Estimates, from a fitted model

Table. ML-estimated modulus of compression [gigapascals].
Ni1.9Co0.1B: 240
Ti0.05Ta0.95C0.994: 340
neodymium dioxide: 160
EuTe2Ag10S6Ge: 51
Nd2B5: 140
PAsO: 18
Na3N2: 34
LiOK: 41
Fe0.5Zr1.04F2.96: 79
Yb3Mg3Al3P2O17: 140
Ba0.92Ca0.08KF3: 41
LaRb2Ta2BrO7: 62
Ba3Ce2Te5O15Cl2 (C2/m): 47
Rb2Cr4F13: 62
LiBrO2: 24
Cu0.6Mn1.4O2: 120
SmRu4In12: 90
NdCuO3: 170
GdB0.44Pd1.5Pt1.5: 160
CeZn2Ag4: 77
BaZnAsCl: 43
Zr5Pt3C0.255O0.045: 160
Yb0.7La0.3VO4: 130
Hf0.5Ho0.5Fe: 110
Ba1.6Sr0.4LuCu3O6: 100
Al2Co(PO5)2: 50
Fe3P0.6S0.4: 150
Ta4Fe1.122Cu0.19Sb1.683 (Fd-3m): 190
TiS1.2Se0.8: 42
Fe2Ir (Cmcm): 200
CaSb3ErZn2: 49
Sb12S: 38